Surrogate-model predictions for possibly hypothetical materials (not simulated directly):

ML-HSE06 gives Sb₅As₂P₃C₅O₁₀F₁₀ (C2/m) a predicted least direct gap of 4.6 eV.